Surrogate-model predictions

α-Al2O3, 1NN complex of one C atom in an interstitial position with a vacant O site by surrogate HSE06 (remark: shallow levels aren't counted) → ε(+6/+4) − E_V 0.79 eV
diamond cubic Si [Fd-3m], interstitial C adjacent to P on the Si sublattice by ML-HSE06 (remark: shallow levels aren't counted) → +1/0 level relative to the VBM 0.57 eV
4H-SiC, Ag on Si's site next to S on C's site by estimated HSE06 → equilibrium binding energy at the valence band's top 0.7 eV
hafnon, HfSiO4, Se on O moving with a neighbouring V_O, q = +2 by estimated r2SCAN → migration energy 3.1 eV
C [Fd-3m], C_i defect adjacent to substitutional Ga on the C site by ML-HSE06 → binding energy with pair and constituents neutral 3.04 eV
beta-Ga2O3, Mn on Ga's site next to interstitial Li by ML-estimated HSE06 (remark: shallow levels aren't counted) → +3/+2 level relative to the VBM 0.24 eV
h-BN [P63/mmc], Be_B-In_B complex by ML-HSE06 (remark: shallow levels aren't counted) → (0/-1) level measured from the valence band maximum 1.75 eV
wurtzite BeO, Ca_Be-Nb_Be complex by surrogate HSE06 → energy lowering upon pairing, Ca_Be(0) + Nb_Be(+2) → Ca_Be–Nb_Be(+2) 0.24 eV